Note: every value here is a machine-learned estimate of the named method's result; none was calculated or measured. Some random noise has been added.

ML-r2SCAN | Ag(111)/B-ended W2B(001) (CuAl2 structure) with an amount of C equivalent to 0.54 ML between film and substrate (remark: not checked against measurements) | relaxed separation work | 1.25 J/m2
In the case of an overlayer of Pd(001) on PdCoO2(01-12) (delafossite structure) with a sheet density of 4.4e14 N atoms per cm² at the buried interface (remark: this method has passed no lab check, and failed one on pairs that react), the impurity-modified work of separation from ML-r2SCAN+rVV10 is about 1.50 J/m².
At the ML-r2SCAN+rVV10 level, the relaxed separation work for CuAu(101) on rock salt-type TaC(001) with 1.4e15 atoms/cm² of Cr trapped beneath the film (remark: this method has passed no lab check, and failed one on pairs that react) is 3.70 J/m2.
The ML-r2SCAN number for the work of separation (relaxed, with the impurity staying on whichever surface gives the lower energy) of the interface between NiAl(110) and rock salt-type HfN(001) containing 7.6 atoms of Cl per square nanometre (remark: not checked against measurements) is 0.20 J/m².
Note on the Ag(001)/C49-type TiSi2(111) stack with S at a dose of 2.9e14 cm^-2 between the layers (remark: not checked against measurements): relaxed separation work (lower of the values for leaving the impurity on the film or on the substrate) with ML-r2SCAN is 1.0 J/m².
Using ML-r2SCAN, we find that the relaxed work of adhesion for an interface holding S impurities at 1.3e15 cm⁻² between Ru(0001) and litharge-type PbO(001) (remark: not checked against measurements) is 0.0 J/m2.
For the separation energy per unit area (after relaxation, impurity kept on the side that minimizes the energy) for Sr(111) on V2C(111) (ζ-Fe2N structure) with an amount of S equivalent to 0.38 ML trapped beneath the film (remark: this method has passed no lab check, and failed one on pairs that react), the ML-r2SCAN+rVV10 value is 1.66 J/m².
